compound	space group	case	method	remark	result
BaY<sub>2</sub>PdS<sub>5</sub>	I4/mcm	-	ML-DFT-r2SCAN	-	estimated band gap 0.60 eV
scheelite-type HfGeO<sub>4</sub>(001)–RuAl(110) interface	-	-	ML-r2SCAN+rVV10 with HSE06 band edges	-	electron Schottky barrier 2.03 eV
AuAsS	Pca21	-	ML-r2SCAN and r2SCAN+rVV10	-	ion-clamped dielectric constant 14.8
Na3FrTiSe4	Pnma	(101) surface	ML-r2SCAN+rVV10	-	γ<sub>surf</sub> 0.32 J m-2
Ru2InP	Pmmn	-	ML-DFT-r2SCAN	-	E<sub>form</sub> -0.41 eV atom⁻¹
K<sub>4</sub>CaF<sub>6</sub>	R-3c	at a temperature of 300 K	ML-DFT-r2SCAN	-	κ<sub>L</sub> (isotopically pure) 1.28 W/(m K)
ScZnIn2	Cmcm	-	ML-DFT-r2SCAN	-	bulk modulus B 72 GPa
Sr<sub>x</sub>Pb<sub>1−x</sub>ZrO<sub>3</sub> (x = 0.5)/KTa<sub>x</sub>Nb<sub>1−x</sub>O<sub>3</sub> (x = 0.25) heterostructure, strained to NdScO<sub>3</sub> (001)	-	-	an ML model of a dielectric-dependent hybrid + spin-orbit coupling	this method failed a lab check	ΔE<sub>v</sub> (Sr<sub>0.5</sub>Pb<sub>0.5</sub>ZrO<sub>3</sub> relative to KTa<sub>0.25</sub>Nb<sub>0.75</sub>O<sub>3</sub>) 0.87 eV